Estimates for ideal, clean interfaces

the hexagonal Ti(10$\bar{1}$1)/hexagonal MnTe(10$\bar{1}$0) interface was studied in ML-estimated r2SCAN+rVV10 (remark: this method failed a lab check: work of separation), where its work of separation equals 2.26 J/m2.

the L12 NbRh$_{3}$(100)/NiAs-type RhTe(10$\bar{1}$0) interface was studied in ML-estimated r2SCAN+rVV10, where its work of separation equals 3.05 J/m2.

the B2 ThTe(100)/tetragonal Y$_{2}$BiO$_{2}$(001) interface was studied in ML-estimated r2SCAN+rVV10, where its work of separation equals 3.52 J/m2.

the tetragonal Nb$_{5}$Si$_{3}$(101)/3C-Ag(111) interface was studied in ML-estimated r2SCAN+rVV10, where its work of separation equals 2.52 J/m2.

the interface between Pt(111) and TiAl-ended Ti$_{3}$AlC(111) was studied in ML-estimated r2SCAN+rVV10 (remark: this method has passed no lab check, and failed one on pairs that react), where its work of separation equals 5.94 J/m2.

C2/c GdNbO4(110) on P-3m1 Pr2O2S(01-11) was studied in ML-estimated r2SCAN+rVV10, where its work of separation equals 1.12 J/m2.

Within ML-estimated r2SCAN+rVV10, the interface between Pb(001) and LaScO$_{3}$(100) (remark: this method failed a lab check: a work of adhesion's change between two substrates) is found to have a work of separation of 0.57 J/m2.

Within ML-estimated r2SCAN+rVV10, the tetragonal Mn$_{2}$Au(001)/hexagonal Zr$_{5}$Si$_{3}$(10$\bar{1}$0) interface is found to have a work of separation of 3.24 J/m2.

Within ML-estimated r2SCAN+rVV10, the monoclinic Pd$_{5}$B$_{2}$(100)/cubic LaMg(110) interface is found to have a work of separation of 3.18 J/m2.

Within ML-estimated r2SCAN+rVV10, the body-centered cubic K(110)/tetragonal Ta$_{2}$Se(001) interface is found to have a work of separation of 0.63 J/m2.

Cmcm YSi(001) on F-43m BAs(110) was studied in ML-estimated r2SCAN+rVV10 (remark: this method failed a lab check: work of separation), where its work of separation equals 1.4 J/m2.

Within ML-estimated r2SCAN+rVV10, the L12-ordered CuAu$_{3}$(111)/cubic SrHg(100) interface is found to have a work of separation of 2.29 J/m2.

Within ML-estimated r2SCAN+rVV10, F-43m VFeSb(110) on C2/c Ba2ZnO3(001) is found to have a work of separation of 1.58 J/m2.

the interface between Ti(0001) and YAlO$_{3}$(010) was studied in ML-estimated r2SCAN+rVV10 (remark: this method failed a lab check: a work of adhesion's change between two substrates), where its work of separation equals 3.45 J/m2.

Within ML-estimated r2SCAN+rVV10, the orthorhombic BiTi$_{8}$O$_{7}$(010)/rhombohedral NaRhO$_{2}$(0001) interface (remark: this method failed a lab check: work of separation) is found to have a work of separation of 0.81 J/m2.

the interface between Na(110) and rutile-structured TiO$_{2}$(100) was studied in ML-estimated r2SCAN+rVV10 (remark: this method failed a lab check: a work of adhesion's change between two substrates), where its work of separation equals 1.15 J/m2.